Estimates from a network trained on simulations for possibly hypothetical materials (not first-principles results)

When orthorhombic Mo2C(010) on orthorhombic Ta3I7(001) is calculated with ML-r2SCAN+rVV10 with HSE06 band edges (remark: this method failed a lab check), the Φ_Bn is 0.54 eV.
When Im-3m W(100) on Pnma SrCaSi(001) is calculated with ML-r2SCAN+rVV10 with HSE06 band edges (remark: this method failed a lab check), the Φ_Bn is 0.33 eV.
We ran ML-r2SCAN+rVV10 with HSE06 band edges on Fddd TiSi2(010) on F-43m BN(110) (remark: this method failed a lab check) and found that its Φ_Bn is 2.83 eV.
We ran ML-r2SCAN+rVV10 with HSE06 band edges on Cmcm CaAg(001) on Pnma SrCaSn(100) (remark: this method failed a lab check) and found that its Φ_Bn is 0.15 eV.
When Pnma PtSi(101) on F-43m HfPdSn(110) is calculated with ML-r2SCAN+rVV10 with HSE06 band edges (remark: this method failed a lab check), the Φ_Bn is 0.20 eV.
We ran ML-r2SCAN+rVV10 with HSE06 band edges on β-Co(111) on cubic InAs(110) (remark: this method failed a lab check) and found that its Φ_Bn is -0.54 eV.
When body-centered cubic Ra(111) on Ag3VS4(010) [Pmn2_1] is calculated with ML-r2SCAN+rVV10 with HSE06 band edges (remark: this method failed a lab check), the Φ_Bn is 0.33 eV.
We ran ML-r2SCAN+rVV10 with HSE06 band edges on hexagonal WB2(0001) on wurtz-stannite AgCd2GaS4(100) (remark: this method failed a lab check) and found that its Φ_Bn is 0.34 eV.
When P42/nmc Nb4O5(100) on I-42m Cu2HgSiTe4(001), fit 2 is calculated with ML-r2SCAN+rVV10 with HSE06 band edges (remark: this method failed a lab check), the Φ_Bn is 0.32 eV.
We ran ML-r2SCAN+rVV10 with HSE06 band edges on body-centered cubic Mo(100) on orthorhombic TcP3(100) (remark: this method failed a lab check) and found that its Φ_Bn is 0.29 eV.
When NaCl-type GdSb(100) on orthorhombic MgB4(001) is calculated with ML-r2SCAN+rVV10 with HSE06 band edges (remark: this method failed a lab check; 4f levels left out), the Φ_Bn is 0.81 eV.
We ran ML-r2SCAN+rVV10 with HSE06 band edges on cubic MgAg(110) on tetragonal AgInS2(101) (remark: this method failed a lab check) and found that its Φ_Bn is 0.03 eV.